Estimates for ideal, clean interfaces

crystal	functional	remark	ideal work of separation [J/m^2]
I-42d ZnSiAs2(100) on I-4 Cu2ZnSnSe4(100)	ML-estimated r²SCAN+rVV10	-	1.5
tetragonal BiOI(001) covered by tetragonal RuO2(110)	ML-estimated r²SCAN+rVV10	this method failed a lab check: work of separation	0.4
Fm-3m Yb(111) on Fm-3m RbCl(100)	ML-estimated r²SCAN+rVV10	this method failed a lab check: work of separation	0.2
CoAl(110) on NiGe(011) (MnP structure)	ML-estimated r²SCAN+rVV10	this method has passed no lab check, and failed one on pairs that react	2.7
hexagonal La(0001) covered by hexagonal LaGa2(10-11)	ML-estimated r²SCAN+rVV10	-	1.9
orthorhombic Ag2SeO4(001) covered by cubic TiN(100)	ML-estimated r²SCAN+rVV10	this method failed a lab check: work of separation	1.5
Pm-3m YbIn(110) on Fm-3m VH2(111)	ML-estimated r²SCAN+rVV10	-	1.9
rhombohedral KErS2(10-11) covered by cubic LiGa(111)	ML-estimated r²SCAN+rVV10	this method failed a lab check: work of separation	0.7
tetragonal InGaAs2(100) [zincblende (110)] covered by tetragonal GeO2(110)	ML-estimated r²SCAN+rVV10	-	0.7
monoclinic As2Te3(100) covered by rhombohedral Pt2Te3(0001)	ML-estimated r²SCAN+rVV10	this method failed a lab check: work of separation	0.2
P-62m Pt2Ge(10-10) on Pca21 ZrO2(110)	ML-estimated r²SCAN+rVV10	this method failed a lab check: work of separation	1.4
hexagonal BN(0001) covered by cubic Rh2P(111)	ML-estimated r²SCAN+rVV10	this method failed a lab check: work of separation	0.4
monoclinic InTaO4(110) covered by tetragonal NbP(103)	ML-estimated r²SCAN+rVV10	this method failed a lab check: work of separation	1.3
monoclinic Pt5Se4(001) covered by orthorhombic ZrSi2(010)	ML-estimated r²SCAN+rVV10	-	2.6
Pt(001) deposited on MoO2(010)	ML-estimated r²SCAN+rVV10	this method has passed no lab check, and failed one on pairs that react	1.6
Pm-3m VTc(110) on R-3m AgScO2(01-12)	ML-estimated r²SCAN+rVV10	this method failed a lab check: work of separation	2.4
orthorhombic Ba2ZnSb2(010) covered by cubic FeCo(110)	ML-estimated r²SCAN+rVV10	this method failed a lab check: work of separation	1.5
cubic Cu2O(111) covered by orthorhombic RuP2(010)	ML-estimated r²SCAN+rVV10	-	2
P63/mmc Zr(0001) on P63/mmc Pt2B(0001)	ML-estimated r²SCAN+rVV10	-	4.9
Ce(001) deposited on SrVO3(110)	ML-estimated r²SCAN+rVV10	this method has passed no lab check, and failed one on pairs that react	2.8
cubic VTc(110) covered by orthorhombic PtGe2(110)	ML-estimated r²SCAN+rVV10	-	3.3
cubic Mo(110) covered by trigonal Ti3O(0001)	ML-estimated r²SCAN+rVV10	-	5.6
monoclinic V2Se9(110) covered by hexagonal Ru(0001)	ML-estimated r²SCAN+rVV10	this method failed a lab check: work of separation	2.4
Fd-3m TiW(110) [bcc (110)] on Cmcm ScGe(111)	ML-estimated r²SCAN+rVV10	-	3.7
tetragonal MoO2(100) covered by orthorhombic NbB(010)	ML-estimated r²SCAN+rVV10	-	3.3
Cmcm TaB(001) on I-4 BAsO4(100)	ML-estimated r²SCAN+rVV10	this method failed a lab check: work of separation	3
P213 PtAl(100) on Fm-3m Pt(110)	ML-estimated r²SCAN+rVV10	-	3.8
cubic SrPd2(111) covered by cubic LaSn3(110)	ML-estimated r²SCAN+rVV10	-	2.1
orthorhombic Cu3Sn(100) covered by tetragonal NbP(001)	ML-estimated r²SCAN+rVV10	-	3.5
trigonal Ta2C(0001) covered by cubic ZrB12(100)	ML-estimated r²SCAN+rVV10	-	4.9
Pm-3m YbPd(111) on P4/mmm Ba2Nb5O9(001)	ML-estimated r²SCAN+rVV10	-	2.1
Pb(111) deposited on corundum-type In2O3(0001)	ML-estimated r²SCAN+rVV10	this method failed a lab check: a work of adhesion's change between two substrates	1